# Estimates from a network trained on simulations for materials that may not exist (not simulated directly)

When WTl₂Cl₄F₂ (C2/m) is calculated with ML-r2SCAN+U+rVV10, the mean electron mass is 9.7 electron masses. When MoTiCa₂O₆ (P2₁) is calculated with ML-r2SCAN+U, the mean electron mass is 1.44 electron masses. When Zr₄Mg₂Nd₂O₁₃ (Pmmn) is calculated with ML-HSE06 with spin-orbit coupling where it matters, over all directions, the mean electron mass is 1.05 electron masses. We ran ML-r2SCAN+rVV10 on Ca12SiSn4Bi4S24 (P-1) and found that its mean electron mass is 0.44 electron masses. We ran ML-r2SCAN+rVV10 on C₁₁H₁₈MgO₁₀ (P1̄) and found that its mean electron mass is 6.9 electron masses. When AuLiO (I4/mmm) is calculated with ML-r2SCAN, the mean electron mass is 0.53 electron masses. When MgC₂₂O₂F₁₆ (C2) is calculated with ML-r2SCAN+rVV10, the mean electron mass is 3.6 electron masses. We ran ML-r2SCAN+rVV10 on B₅H₉ (I4mm) and found that its mean electron mass is 1.54 electron masses.